Learned estimates of DFT results for possibly hypothetical materials.

With ML-HSE06 hybrid DFT, we obtain for Mg-site Li (LiMg) in Mg3BN3 (magnesium boron nitride) (P4/mmm) (remark: further charges may be stable) an acceptor level (-/0) above Ev of 0.31 eV.